Machine-learning estimates.

When BaSiN2 (space group Cmce) (at 300 K) is calculated with ML-r2SCAN, the % of heat-carrying phonon scattering from 4ph processes is 6.0.
We ran ML-r2SCAN on orthorhombic Sr3Sn2Ag3 (space group #63) and found that its ⟨ε_2^inter⟩ (800–2500 nm) is 20.1.
We ran ML-r2SCAN on tetragonal PrPtSi (space group #109) and found that its upper limit of the phonon spectrum is 350 cm-1.
When monoclinic Tm3O3Ir (space group #5) is calculated with ML-r2SCAN, the hole Fröhlich parameter α_h is 1.68.